Neural-network predictions for known or invented materials.

Calculations on the (011) surface of Ca4Ag2O7 (P21/c) (from the bulk band edges) with ML-r2SCAN+U yield an E_vac − E_VBM of 5.09 eV.